Machine-learning estimates, not calculations

* m-HfO2, Re_Hf-H_i pair: ML-predicted HSE06 (remark: shallow levels aren't counted) ε(+3/+2) measured down from the conduction band edge 3.34 eV
* α-quartz SiO2, Cd on Si's site next to Y on Si's site: estimated HSE06 (remark: shallow levels aren't counted) distance of the +1/0 level below the conduction band 6.58 eV
* wurtzite GaN, nearest-neighbour configuration of a single F atom replacing N and C substituting for Ga: ML-estimated HSE06 (remark: shallow levels aren't counted) depth of the +3/+1 level below the CBM 1.22 eV